* Pa2Au (P6/mmm, #191): ML-r2SCAN+rVV10 bulk modulus 130 GPa
* SrAl6Si3Ge2O20 (C2, #5): ML-r2SCAN+rVV10 bulk modulus 93 GPa
* Mg4BeB7 (P-6m2, #187): ML-GGA-PBEsol bulk modulus 134 GPa
* V2Mo2O11 (Pbam): ML-r2SCAN meta-GGA bulk modulus 52 GPa